ML estimates for materials that may not exist.

Formula & Symmetry & System & Method & Defect formation enthalpy ΔH$_{f}$ [eV] \\
\hline
O2Pd2In & C2/c & neutral Pd vacancy, Pd-rich & ML-r2SCAN & 0.8 \\
Zn$_{4}$Se$_{2}$SO & P4mm, tetragonal & neutral Zn vacancy, zinc-rich environment & ML-r2SCAN+rVV10 & 3.1 \\
Ag1 Nd5 Se4 & Immm, No. 71 & neutral vacant Se site (Va_Se), Se-rich limit & ML-r2SCAN+rVV10 & 4.8 \\
MnCdGeO$_{5}$ & C2/c, monoclinic & neutral O vacancy, oxygen-rich environment & ML-r2SCAN & 2.6 \\
Hf4FeSn2 & I4/mcm & neutral Sn vacancy, Sn-rich & ML-r2SCAN & 3.0 \\
Li3GeO & R-3m & neutral O vacancy, O-rich & ML-r2SCAN & 6.4 \\
RuSn$_{2}$FeAl$_{4}$O$_{12}$ & P$\bar{1}$, triclinic & neutral O vacancy, oxygen-rich environment & ML-HSE06 & 4.3 \\
La$_{4}$Nb$_{3}$Ge$_{3}$Sb$_{6}$W & P4/nmm, tetragonal & neutral La vacancy, lanthanum-rich environment & ML-r2SCAN & 4.3 \\
HgWO$_{4}$ (mercury(II) tungstate) & C2/c, monoclinic & neutral O vacancy, oxygen-rich environment & ML-r2SCAN+U & 3.2 \\
InAg$_{3}$Ca$_{4}$ & Pmm2, orthorhombic & neutral Ca vacancy, calcium-rich environment & ML-r2SCAN & 1.8 \\
Mo$_{3}$NaKO$_{10}$ & Pnma, orthorhombic & neutral O vacancy, oxygen-rich environment & ML-r2SCAN+U & 3.1 \\
Tl$_{2}$O$_{2}$Se & I4/mmm, tetragonal & neutral Se vacancy, selenium-rich environment & ML-r2SCAN & 0.7 \\